Compound  Functional  Remark  Work of separation [J/m²]
Na(110) on CaWO4(001)  ML-r2SCAN+rVV10  this method failed a lab check  0.5
Au(111) on SnO(001)  ML-r2SCAN+rVV10  this method failed a lab check  1.1
NiAl(110) on ZnO(11−20) (wurtzite structure)  ML-r2SCAN+rVV10  this method failed a lab check  1.6
Ta(110) on Pd2Si(11−21) (Fe2P structure)  ML-r2SCAN+rVV10  this method failed a lab check  4.1